Estimated by a model fitted to DFT

According to ML-HSE06, a single Mg atom replacing Si with B substituting for C as its nearest neighbour in 4H-SiC (remark: shallow levels aren't counted) has a -2/-3 charge-state transition energy above the VBM of 2.98 eV.
According to estimated HSE06, a single Hf atom replacing Al as a nearest neighbour of P occupying one O site in α-Al2O3 [R-3c] (remark: shallow levels aren't counted) has a 0/-1 level, VBM-referenced of 7.19 eV.
According to estimated HSE06, the first-neighbour pair formed by one K atom in an interstitial position and the H interstitial in zinc-blende GaP (remark: shallow levels aren't counted) has a +2/0 ionization level above the VBM of 0.8 eV.
According to estimated HSE06, the first-neighbour pair formed by a single Sc atom replacing Hf and I on the O sublattice in monoclinic HfO2 (remark: shallow levels aren't counted) has a +2/0 level relative to the VBM of 1.46 eV.
At the ML-HSE06 level, the first-neighbour pair formed by P occupying one Mo site and Hf at a site normally held by Mo in bulk 2H-MoS2 (remark: shallow levels aren't counted) shows a ε(-1/-2) above the valence band maximum of 0.71 eV.
According to ML-estimated HSE06, a nearest-neighbor pair of a S atom occupying a N site and Mg substituting for Si in β-Si3N4 (remark: shallow levels aren't counted) has a transition level for 0/-1 relative to the VBM of 0.99 eV.
At the estimated HSE06 level, Fe on Zr's site next to Ti on Zr's site in monoclinic ZrO2 (remark: shallow levels aren't counted) shows a transition level above valence band (+2/+1) of 0.33 eV.
At the estimated HSE06 level, zinc at an indium site next to a phosphorus atom at an interstitial site in cubic InP [F-43m] (remark: shallow levels aren't counted) shows a +2/0 charge-state transition energy above the VBM of 0.65 eV.
According to ML-estimated HSE06, Sn on the Al sublattice and a single Mn interstitial on neighbouring sites in wurtzite AlN (remark: shallow levels aren't counted) has a +4/+3 thermodynamic level (from VBM) of 0.15 eV.
At the ML-estimated HSE06 level, B occupying one Ti site adjacent to K on the Ti sublattice in rutile TiO2 (remark: shallow levels aren't counted) shows a 0/-1 level relative to the VBM of 0.74 eV.
According to ML-predicted HSE06, the nearest-neighbour pair of the Re_Ga substitutional defect and Y on the Ga sublattice in hexagonal GaN (remark: shallow levels aren't counted) has a +3/+2 level relative to the VBM of 0.63 eV.
According to surrogate HSE06, Zr on B's site next to interstitial Co in h-BN [P63/mmc] (remark: shallow levels aren't counted) has a transition level above valence band (0/-1) of 5.19 eV.
At the ML-estimated HSE06 level, a complex of the Na_Ga substitutional defect and Al substituting for Ga at nearest-neighbour separation in β-Ga2O3 (remark: shallow levels aren't counted) shows a ε(-1/-2) above the valence band maximum of 1.42 eV.
At the surrogate HSE06 level, a Na_i interstitial beside Zn at a Si site in silicon (remark: shallow levels aren't counted) shows a ε(0/-1) referenced to the valence band edge of 0.26 eV.